These calculated values have been blurred a little, so none is exact.

Our approximate r2SCAN+rVV10 with HSE06 band edges estimate of the Schottky barrier to the conduction band for orthorhombic Si₂CN₄(100) contacted by tetragonal NbRu(101) (remark: this method failed a lab check: a barrier's change between two metals on one substrate) is about 2.81 eV.
The metastable trap level E_t − E_v (0/−) obtained with approximate r2SCAN for a vacancy of Ge next to a vacancy of O in α-quartz GeO2 (P3121) (remark: the host may rearrange around v_Ge–v_O(0); v_Ge–v_O(0) may not be converged; v_Ge–v_O can rearrange into a lower defect) is 3.19 eV.
The metastable trap level E_t − E_v (−/2−) obtained with approximate HSE06 for a defect pair of a fluorine interstitial and a fluorine interstitial in alpha-quartz SiO₂ is about 2.48 eV.
Here the segregation energy E_seg from the bulk for an amorphous Ti₀.₅₀Si₀.₅₀ contact on Si (sample 17) with Se in place of the Si atom at site 8 in the film (adjacent to 7 Ti and 3 Si) is given by approximate r2SCAN (VASP, relaxed) as -1.1 eV.
The highest transition state energy for dopant hopping obtained with approximate r2SCAN for vacancy-mediated indium diffusion on the aluminum sublattice in AlAs (-3 charge state) is 1.16 eV.
Note that the approximate r2SCAN trap level E_t − E_v (2−/3−) for a lanthanum vacancy in rhombohedral perovskite LaAlO₃ is about 0.13 eV.
Entry for vacancy-mediated aluminum diffusion on the tungsten sublattice in W: approximate r2SCAN E_b(sol–vac) (attraction positive) = 0.24 eV.
With the approximate PBE0 functional, the association energy (energy cost of separating the pair) for (Li(Zn)–N(O))⁻ from Li(Zn)⁻ + N(O)⁰ for Li on Zn's site next to N on O's site in InGaZnO4 (P2/m, an ordered alloy) works out to about 0.23 eV.
Approximate r2SCAN+rVV10 with HSE06 band edges | 1L-PtTeSe/1L-SnSe₂ | conduction band offset of PtTeSe with respect to SnSe₂ | 0.23 eV
For a system consisting of a defect pair of a niobium-on-hafnium substitution and interstitial oxygen in monoclinic HfO₂, the approximate HSE06 metastable trap level E_t − E_v (0/−) is about 1.02 eV.
The approximate HSE06 (Ansatz, on a learned potential's structure, coarse mesh) data give the segregation energy normalised per defect for a (112̄3) GB in Ru with S inserted in interstice 2 as -2.88 eV.
The approximate r2SCAN number for the ΔE relative to the closest pair (lowest found, q = 0, d = 4.4 Å) of a defect pair of an aluminum-on-gallium substitution and a sulfur-on-oxygen substitution in monoclinic Ga₂O₃ is -0.39 eV.
We report the approximate r2SCAN (VASP, unrelaxed, k points: 2) segregation energy E_seg from the bulk for the B-doped a-Ti₀.₅₀(Si,Ge)0.50/Si₀.₅Ge₀.₅ contact (sample 3, dopant on Ge site 3 in plane 4, with 3 Ge and 1 Si neighbors) as about 0.14 eV.
Checked the approximate r2SCAN ideal work of separation with unrelaxed surfaces for largely disordered LuTi on amorphous HfO2 (remark: a learned potential made the glass) and got about 5.3 J/m2.
Here the ΔG_seg at grain boundaries for Tl in Pt at 750 K is given by approximate r2SCAN as about -0.4 eV.
Evaluating the segregation energy normalised per defect for the Mo Σ5(310) grain boundary with substitutional C at the tight site with approximate LDA (VASP, on a learned potential's structure, mesh ang: 32) gives about -2.6 eV.
Q: What is the approximate r2SCAN partitioning energy (bulk Ge minus bulk Si) for B substituting for Ge or Si at the Ge/Si(111) heterointerface (at a coverage of 1.95 × 10¹⁴ atoms cm⁻²)? A: -0.68 eV.
The entry for a defect pair of a boron-on-silicon substitution and a fluorine interstitial in alpha-quartz SiO₂ (No. 154) (remark: B_Si–F_i(-2) is lower with its parts further apart; B_Si–F_i can rearrange into a lower defect) records the approximate HSE06 trap level E_t − E_v (−/2−) as 4.07 eV.
